Machine-learned estimates follow: all values approximate what the named method would give, and none is a calculation or measurement. Some random noise has been added.

What does ML-estimated DFT-r2SCAN give for the dopant segregation energy (positive if the dopant prefers the semiconductor interior to every interface site) of an interstitial vanadium atom at an interface site in the VIr (relaxed from COD 2310206)/Si (100) stack (remark: an idealized interface)? -1.89 eV.
The ML-estimated DFT-r2SCAN result for the solute segregation energy (energy with the dopant at its preferred interface site less that with it in the semiconductor) of an extra Mo atom between lattice sites at the interface between amorphous Ca0.8Ge0.2O1.2 and SiGe (100) (remark: an idealized interface; a learned potential made the glass) is -0.55 eV.
We consider one Li atom in an interstitial position at the buried interface of Nb3Ge-covered Si (111) (remark: an idealized interface), for which the ML-estimated DFT-r2SCAN bulk-to-interface segregation energy is -0.94 eV.
Note that the ML-estimated DFT-r2SCAN bulk-to-interface segregation energy for an interface between PdGa5 and Si (110) containing one Ga atom in place of a host Si atom (remark: an idealized interface) is -0.54 eV.
Result for As on the Si sublattice placed at the Y2In-on-Si (111) interface (remark: an idealized interface), ML-estimated DFT-r2SCAN level, segregation energy (dopant energy at the best interface site minus that inside the semiconductor): -1.71 eV.
For the best-site segregation energy of substitutional Ga at the interface between CaGe and SiGe (100) (remark: an idealized interface), ML-estimated DFT-r2SCAN yields -0.64 eV.
This section concerns the Hf_i defect at an interface site in the PdCoO2/Si (111) stack (remark: an idealized interface), whose dopant segregation energy in ML-estimated DFT-r2SCAN is -4.1 eV.
For the best-site segregation energy for the Zr_i defect at the junction of Mg2La and Si (111) (remark: an idealized interface), the ML-estimated DFT-r2SCAN value is about -0.6 eV.
In the case of one C atom in place of a host Si atom at the interface of Fe3Si on SiGe (110) (remark: an idealized interface), the segregation energy (energy change on moving the dopant from inside the semiconductor to its most stable interface site) from ML-estimated DFT-r2SCAN is about -0.8 eV.
[ML-estimated DFT-r2SCAN] The interfacial segregation energy for an interface between Li and Ge (100) containing substitutional Zn on the Ge site (remark: an idealized interface) is about -1.5 eV.
